Surrogate-model predictions

- P6$_{3}$/mmc NiAs(10$\bar{1}$0)/P6/mmm BaAg$_{5}$(11$\bar{2}$1): surrogate r2SCAN+rVV10 interfacial work of separation 1.66 J/m2
- Ba(110) on TiAl-ended Ti3AlC(001) (antiperovskite structure): surrogate r2SCAN+rVV10 (remark: this method has passed no lab check, and failed one on pairs that react) interfacial work of separation 1.39 J/m2
- I4$_{1}$/amd Mo$_{2}$N(101)/R$\bar{3}$ Pd$_{20}$Te$_{7}$(11$\bar{2}$0): surrogate r2SCAN+rVV10 interfacial work of separation 4.09 J/m2
- Pbcn W2C(101) on P42/nmc ZrO2(101): surrogate r2SCAN+rVV10 (remark: this method failed a lab check: work of separation) interfacial work of separation 2.16 J/m2
- Pm$\bar{3}$m YZn(100)/Pnma CaTiO$_{3}$(010): surrogate r2SCAN+rVV10 (remark: this method failed a lab check: work of separation) interfacial work of separation 2.56 J/m2
- Fm$\bar{3}$m YP(100)/P6$_{3}$/mmc LaSeF(10$\bar{1}$0): surrogate r2SCAN+rVV10 (remark: this method failed a lab check: work of separation) interfacial work of separation 0.9 J/m2
- Pnma CaSnO$_{3}$(100)/R3c BiFeO$_{3}$(11$\bar{2}$0): surrogate r2SCAN+rVV10 interfacial work of separation 2.95 J/m2
- P-3m1 MgBr2(0001) on R-3m RbNdO2(0001): surrogate r2SCAN+rVV10 interfacial work of separation 0.2 J/m2
- Fm$\bar{3}$m Pt(111)/P6$_{3}$/mcm Y$_{5}$Ge$_{3}$(10$\bar{1}$0): surrogate r2SCAN+rVV10 interfacial work of separation 4.42 J/m2
- P4mm BaTiO$_{3}$(110)/R$\bar{3}$m KYS$_{2}$(10$\bar{1}$4): surrogate r2SCAN+rVV10 interfacial work of separation 1.02 J/m2
- Sr(001) on top of ZnTiO$_{3}$(0001): surrogate r2SCAN+rVV10 (remark: this method failed a lab check: a work of adhesion's change between two substrates) interfacial work of separation 1.9 J/m2
- Fm-3m PmPo(100) on Fm-3m Au(111): surrogate r2SCAN+rVV10 interfacial work of separation 1.75 J/m2
- Fdd2 Ag2O3(010) on Fm-3m Li2Se(110): surrogate r2SCAN+rVV10 interfacial work of separation 2.13 J/m2
- Pm$\bar{3}$n Nb$_{3}$Au(110)/Fm$\bar{3}$m VN(100): surrogate r2SCAN+rVV10 interfacial work of separation 3.78 J/m2
- I4/mmm WSi2(001) on P4/mcc TaTe4(100): surrogate r2SCAN+rVV10 interfacial work of separation 0.89 J/m2
- Pm$\bar{3}$m TiRu(100)/P6$_{3}$/mmc AuSn(0001): surrogate r2SCAN+rVV10 interfacial work of separation 3.56 J/m2
- Im$\bar{3}$m W(100)/P4/mmm BaNb$_{4}$O$_{6}$(001): surrogate r2SCAN+rVV10 interfacial work of separation 2.64 J/m2
- I4/mcm CuAl$_{2}$(101)/R$\bar{3}$m RbTmS$_{2}$(10$\bar{1}$1): surrogate r2SCAN+rVV10 (remark: this method failed a lab check: work of separation) interfacial work of separation 0.85 J/m2
- Imm2 Cu$_{2}$SnTe$_{3}$(010)/Pm$\bar{3}$m LaPd$_{3}$(100): surrogate r2SCAN+rVV10 interfacial work of separation 1.95 J/m2
- P6$_{3}$/mmc WSe$_{2}$(0001)/F$\bar{4}$3m BP(111)A: surrogate r2SCAN+rVV10 interfacial work of separation 0.68 J/m2
- RuAl(110) on top of Ta-terminated tungsten carbide-type TaN(10$\bar{1}$2): surrogate r2SCAN+rVV10 (remark: this method has passed no lab check, and failed one on pairs that react) interfacial work of separation 4.17 J/m2
- P3$_{1}$21 Se(10$\bar{1}$0)/R$\bar{3}$c AlF$_{3}$(10$\bar{1}$1): surrogate r2SCAN+rVV10 interfacial work of separation 0.2 J/m2
- P6$_{3}$/mmc Er(0001)/Fd$\bar{3}$m Ti$_{2}$C(111): surrogate r2SCAN+rVV10 interfacial work of separation 3.64 J/m2
- I4/mmm Pt$_{2}$Si(101)/C2/m Y$_{2}$Si$_{2}$O$_{7}$(110): surrogate r2SCAN+rVV10 (remark: this method failed a lab check: work of separation) interfacial work of separation 0.9 J/m2
- R$\bar{3}$m NaLuS$_{2}$(0001)/P2$_{1}$/m In$_{6}$S$_{7}$(101): surrogate r2SCAN+rVV10 interfacial work of separation 0.64 J/m2
- Fd-3m Si(111) on I4/mmm Na2HgO2(001): surrogate r2SCAN+rVV10 interfacial work of separation 1.82 J/m2
- P42/mnm GeO2(100) on P4/nmm PrOCl(001): surrogate r2SCAN+rVV10 interfacial work of separation 0.32 J/m2
- I4/mcm CoSn$_{2}$(100)/Fm$\bar{3}$m Cs$_{2}$PbCl$_{6}$(111): surrogate r2SCAN+rVV10 (remark: this method failed a lab check: work of separation) interfacial work of separation 0.98 J/m2
- Pm-3m HoHg(111) on I4/mmm MoSi2(001): surrogate r2SCAN+rVV10 interfacial work of separation 2.86 J/m2
- Im$\bar{3}$m Mo(111)/Pm$\bar{3}$m NdHg(111): surrogate r2SCAN+rVV10 interfacial work of separation 3.22 J/m2
- Fm$\bar{3}$m NdSe(100)/Pm$\bar{3}$m Ti$_{3}$AlN(110): surrogate r2SCAN+rVV10 interfacial work of separation 2.32 J/m2
- K(110) on top of HfGeO$_{4}$(112): surrogate r2SCAN+rVV10 (remark: this method failed a lab check: a work of adhesion's change between two substrates) interfacial work of separation 1.37 J/m2